# Predictions of a model fitted to DFT for real and hypothetical materials

We ran ML-r2SCAN meta-GGA on amorphous SiO2/HfO2 with an oxide layer of 75% Ca and 25% Ra (remark: a learned potential made the glass; this method failed a lab check; the HfO2 is largely crystalline) and found that its threshold voltage shift ΔV<sub>th</sub> is -0.991 V. We ran ML-r2SCAN meta-GGA on SiO<sub>2</sub>/HfO<sub>2</sub> (amorphous, oxide dipole layer with In/Ga = 75/25) (remark: a learned potential made the glass; this method failed a lab check; the HfO2 is largely crystalline) and found that its threshold voltage shift ΔV<sub>th</sub> is -0.109 V.